Surrogate-model predictions

Task: estimate the estimated HSE06 result for C on O's site next to Cd on Si's site in α-quartz SiO2 (remark: shallow levels aren't counted).
Answer: energy of the -3/-4 transition above the valence band top 6.83 eV

Q: What does estimated HSE06 give for Lu(i) [+3] in HfO2 (polar orthorhombic)?
A: The migration enthalpy is 2.56 eV.